Estimates for ideal, clean interfaces

Ta5B6 (010) [Cmmm] on a Ba2ZnSb2 (010) [Ibam] substrate | ML-r2SCAN+rVV10 (remark: this method failed a lab check: work of separation) | work per unit area to separate the interface into two free surfaces: 1.33 J m⁻²
Cu (001)/Mo2N (100) stack | ML-r2SCAN+rVV10 (remark: this method has passed no lab check, and failed one on pairs that react) | reversible work per unit area to separate the interface into two free surfaces: 2.96 J m⁻²
P6/mmm NdGa2(0001) on P-6m2 TaN(10-11) | ML-r2SCAN+rVV10 | work per unit area to separate the interface into two free surfaces: 3.22 J m⁻²
Pt (001)/OsB2 (110) stack | ML-r2SCAN+rVV10 (remark: this method has passed no lab check, and failed one on pairs that react) | reversible work per unit area to separate the interface into two free surfaces: 4.46 J m⁻²
Tb (10-10) [P63/mmc] on a TiAl (101) [P4/mmm] substrate | ML-r2SCAN+rVV10 | work per unit area to separate the interface into two free surfaces: 2.67 J m⁻²
MoO2 (001) [P42/mnm] on a Sr2Si (100) [Pnma] substrate | ML-r2SCAN+rVV10 (remark: this method failed a lab check: work of separation) | work per unit area to separate the interface into two free surfaces: 1.67 J m⁻²
Pb (100) [Fm-3m] on a CaBr2 (010) [Pnnm] substrate | ML-r2SCAN+rVV10 (remark: this method failed a lab check: work of separation) | work per unit area to separate the interface into two free surfaces: 0.21 J m⁻²
CuAu (101) [P4/mmm] on a LaBr3 (11-20) [P63/m] substrate | ML-r2SCAN+rVV10 (remark: this method failed a lab check: work of separation) | work per unit area to separate the interface into two free surfaces: 0.44 J m⁻²
Fm-3m Cu(111) on P21/m Nb2Se3(10-1) | ML-r2SCAN+rVV10 | work per unit area to separate the interface into two free surfaces: 1.3 J m⁻²
P6/mmm YCu5(11-21) on P4/mbm Mo3B2(110) | ML-r2SCAN+rVV10 | work per unit area to separate the interface into two free surfaces: 4.03 J m⁻²
Ni3C (01-12) [R-3c] on a CaI2 (0001) [P-3m1] substrate | ML-r2SCAN+rVV10 (remark: this method failed a lab check: work of separation) | work per unit area to separate the interface into two free surfaces: 0.54 J m⁻²
Pm-3m HfRu(110) on P63/mmc Tl(10-11) | ML-r2SCAN+rVV10 | work per unit area to separate the interface into two free surfaces: 2.03 J m⁻²
LaPd3 (100) [Pm-3m] on a MoN (10-10) [P63mc] substrate | ML-r2SCAN+rVV10 | work per unit area to separate the interface into two free surfaces: 3.07 J m⁻²
ZrO2 (111) [Fm-3m] on a SrBiO3 (011) [P21/c] substrate | ML-r2SCAN+rVV10 | work per unit area to separate the interface into two free surfaces: 0.85 J m⁻²
Ta2B (101) [I4/mcm] on a NiO (100) [Fm-3m] substrate | ML-r2SCAN+rVV10 (remark: this method failed a lab check: work of separation) | work per unit area to separate the interface into two free surfaces: 2.36 J m⁻²
TaMoN (001) [P4/nmm] on a ScAuSn (100) [F-43m] substrate | ML-r2SCAN+rVV10 (remark: this method failed a lab check: work of separation) | work per unit area to separate the interface into two free surfaces: 1.2 J m⁻²
Ni3N (11-21) [P6322] on an Ag3Sn (021) [Pmmn] substrate | ML-r2SCAN+rVV10 | work per unit area to separate the interface into two free surfaces: 2.43 J m⁻²
ThRh3 (110) [Pm-3m] on a Ti2GaN (0001) [P63/mmc] substrate | ML-r2SCAN+rVV10 | work per unit area to separate the interface into two free surfaces: 5.27 J m⁻²
SnSe (010) [Cmcm] on a KCuO2 (010) [Cmcm] substrate | ML-r2SCAN+rVV10 | work per unit area to separate the interface into two free surfaces: 0.23 J m⁻²
TbHg (110) [Pm-3m] on a DyH2 (110) [Fm-3m] substrate | ML-r2SCAN+rVV10 | work per unit area to separate the interface into two free surfaces: 1.75 J m⁻²
I4/mmm Y2BiO2(001) on P63/mmc PtSn(10-10) | ML-r2SCAN+rVV10 | work per unit area to separate the interface into two free surfaces: 2.1 J m⁻²
Au (111)/SnO2-terminated BaSnO3 (001) stack | ML-r2SCAN+rVV10 (remark: this method failed a lab check: a work of adhesion's change between two substrates) | reversible work per unit area to separate the interface into two free surfaces: 0.99 J m⁻²
In (001) [I4/mmm] on an YPo (100) [Fm-3m] substrate | ML-r2SCAN+rVV10 | work per unit area to separate the interface into two free surfaces: 1.11 J m⁻²
C2/m Pt3Si(110) on Fm-3m Na2Se(110) | ML-r2SCAN+rVV10 (remark: this method failed a lab check: work of separation) | work per unit area to separate the interface into two free surfaces: 1.17 J m⁻²